However they are worded, all statements below give machine-learned estimates of the named method's results, not calculations or measurements. Some random noise has been added.

Note on a defect pair in germanium with interstitial vanadium next to one Si atom in place of a host Ge atom: complex binding energy (sum of the two neutral formation energies minus that of the neutral pair) with ML-HSE06 is about 0.53 eV.
For one Cu atom in place of a host Si atom and the Al_i defect in adjacent positions in the SiGe lattice, the pair binding strength (energy by which the neutral pair lies below its separate neutral constituents) at the ML-HSE06 level of theory is 2.6 eV.
Entry for a pair of adjacent defects in germanium comprising Mg at a site normally held by Ge and Li on the Ge sublattice: ML-HSE06 binding energy (neutral pair relative to its separate neutral parts, positive if bound) = about 1.7 eV.
According to ML-HSE06, the binding energy (cost of moving the two defects far apart, all species neutral) for a pair of adjacent defects in SiGe comprising Au at a site normally held by Si and one Hf atom in place of a host Ge atom equals 1.4 eV.
Using ML-HSE06, we find that the defect-defect binding energy for the Hf_Ge substitutional defect next to one Na atom in an interstitial position in Ge (Fd-3m) (remark: all defects neutral) is about 0.6 eV.
